Estimates, from a fitted model

For each compound: ML-estimated melting point [K]; ML-estimated formation enthalpy [eV per atom]; ML-estimated atomic volume Ω [Å³]; ML-estimated thermal conductivity [W/(cm K)]; ML-estimated bulk modulus [GPa]
Tl<sub>2</sub>H<sub>5</sub>NCl<sub>4</sub>, 453, -0.75, 18.74, 0.0051, 15.2
Zr<sub>0.25</sub>Hf<sub>0.75</sub>C<sub>0.87</sub>, 3714, -1.1, 13.22, 0.34, 228
Pr<sub>26</sub>Fe<sub>8</sub>P<sub>9</sub> (No. 127), 1194, -0.69, 25.5, 0.011, 57